Approximate values: calculated results with some random noise added.

The entry for the Sb impurity in Cu at T = 600 K records the approximate r²SCAN free energy of segregation to grain boundaries as -0.9 eV.
The table lists the approximate HSE transition level above valence band (+1/-1) for the H-vacancy pair (Hᵢ–V_O) in alpha-quartz SiO₂ as about 5.31 eV.
Note on the Sb–vacancy pair moving on the As sublattice in ordered zinc blende InGaAs₂ (+1 charge state): top of the highest hop in which the guest moves with approximate r²SCAN is about 2.15 eV.
The entry for FeAl₃Si₂(100) [Pbcn] on ZrO₂(110) [P2₁/c] (remark: this method failed a lab check: a barrier's change between two metals on one substrate) records the approximate r²SCAN+rVV10 with HSE06 band edges electron barrier as about 1.35 eV.
We report the approximate r²SCAN segregation energy (from the interior of Si) for Pb substituting for Ge or Si at the Si₀.₇₅Ge₀.₂₅/Si(001) heterointerface (incorporated dose: 0.84x10^14 at/cm2) (remark: the alloy is an ordered stand-in) as -0.06 eV.
The approximate HSE value of the transition level below conduction band (+1/0) for the H-vacancy pair (Hᵢ–V_Si) in β-Si₃N₄ (remark: the host may rearrange around v_Si–H_i(+1); the host may rearrange around v_Si–H_i(0)) is 5.8 eV.
Checked the approximate HSE top of the highest hop in which the guest moves for the Cu–vacancy pair moving on the Zn sublattice in ZnSe (-2 charge state, unpaired electrons: 1) and got about 0.81 eV.
Method: approximate r²SCAN+rVV10 with HSE06 band edges; property: electron barrier; structure: monolayer h-BN on Al(100); value: 2.65 eV.
Property: partition energy (inside In0.5Al0.5P less inside In0.5Ga0.5P); system: Cl as an interstitial at the interface of In0.5Al0.5P on In0.5Ga0.5P(001) (1.55×10¹⁴ per cm²); approximate HSE value: about -0.32 eV.
[approximate r²SCAN] The binding energy (positive if they attract) (Ge_Y(+1) + Si_Y(+1) → Ge_Y–Si_Y(+2)) for the Si-Ge pair (Si_Y–Ge_Y) in C-type Y₂O₃ is about 0.53 eV.
Modelling the Si-F pair (Si_Y–F_O) in cubic Y₂O₃ with approximate HSE, one finds that the binding energy (positive if they attract) (F_O(0) + Si_Y(-1) → F_O–Si_Y(-1)) is about 1.08 eV.
In the approximate HSE description of Geᵢ migration in hexagonal La₂O₃ (neutral) (remark: The lowest form's or the saddle's largest moves, in the smaller cell and then in HSE06, add up to over 0.8 Å, so HSE06's value is less sure), the migration barrier (within the (0 0 1) plane) is 0.9 eV.
